# ML estimates for possibly hypothetical materials

ML-HSE06 run on MgTe (magnesium telluride) (Fm-3m, cubic), substitutional F on the Te site (remark: further charges may be stable) finished: transition level above valence band (+1/0) = 1.35 eV
ML-HSE06 run on BaIn2Te4 (Fddd, orthorhombic), antisite In on the Ba sublattice (remark: further charges may be stable) finished: transition level above valence band (+1/0) = 0.63 eV
ML-r2SCAN with HSE06 band edges run on Ba2Sr2Sb2O9 (Pmmn, orthorhombic), antisite Sb on the O sublattice (remark: further charges may be stable) finished: transition level above valence band (+1/0) = 2.70 eV
ML-r2SCAN+rVV10 with HSE06 band edges run on MgHgCd2S4 (I-42m), Mn on Mg's site (remark: further charges may be stable) finished: transition level above valence band (+1/0) = 0.39 eV